Surrogate-model predictions

wurtzite GaN, W_Ga-F_i complex by surrogate HSE06 => complex binding energy for total charge +2 1.69 eV